Machine-learning estimates, not calculations

## wurtzite AlN (P63mc), As_N-La_Al complex
ML-predicted HSE06 results
binding energy (positive if they attract) (As_N(+2) + La_Al(+1) → As_N–La_Al(+3)): 1.16 eV

## Si2N2O, mobile interstitial C [+4], orthorhombic
estimated r2SCAN results
long-range migration barrier: 1.72 eV